Estimates from a network trained on simulations for known or invented materials.

InZn₂PN₄ (No. 7)
functional: ML-r2SCAN
electronic contribution to the dielectric constant from r2SCAN: 5.45

AgRh₈Sb₂ (No. 71)
functional: ML-r2SCAN
estimated E_g: 0.00 eV